Estimates, from a fitted model

Columns: ML-estimated linear coefficient of thermal expansion [10⁻⁶ K⁻¹]; ML-estimated heat of formation [eV/atom]; ML-estimated volume per atom [Å³ per atom]
Ga2Ni: 14.4 -0.34 14.8
TbZr3Cd3: 11.6 -0.26 23
Ti3Si0.37Ge0.63C2: 9.2 -0.90 12.2
AlSi: 10.0 0.00 18.4
Eu0.95Zn1.95Cd0.05P2: 11.4 -0.87 20
Zr6Si2B: 8.7 -0.77 18.6
CaAgS: 17.6 -1.32 21
Sr2Ga8FeO15: 6.7 -2.36 13.4
TbZnNO (P4/nmm): 9.9 -2.02 13.3
YbV3C5: 7.6 -0.45 10.3
DyP0.97Pt0.03: 9.7 -1.74 23
TaSnNi2: 11.7 -0.30 14.5
KTa0.76Nb0.24O3: 7.4 -2.90 13.0
LaF13: 27.9 -1.25 16.1
Mo0.5Ti0.5Pb2O5: 17.1 -1.82 15.7
Dy2Ni3Mo2O10: 9.5 -2.32 11.3
Co2Ag2O7: 12.5 -0.53 12.1
Ba3GdRhO6: 12.2 -2.78 16.3
Ti2SO: 10.9 -2.07 12.7
Hf2CTe: 8.8 -1.08 17.4
Co5Ge2C: 12.2 -0.11 10.9
F7Na2Ta: 23.7 -3.30 13.7
K1.84Rb0.16Ti2O5: 13.3 -2.92 15.1
In2S3N4: 18.8 0.14 18.7
Rb3TaO4: 23.9 -2.47 21
Al1.957Nd0.02Fe0.028Si0.995O5: 6.8 -3.35 10.0
Ba(HSe)2 (P-3m1): 19.2 -1.01 24
CaNdNiO4 (I4/mmm): 11.8 -2.71 12.2
Sr3Zr2Ge3O9: 11.6 -2.79 15.1
Ru0.01Rh0.99: 8.5 0.01 13.8
V0.2Ti0.8: 9.0 0.00 16.8
Cu2Re2O7: 12.5 -1.31 13.0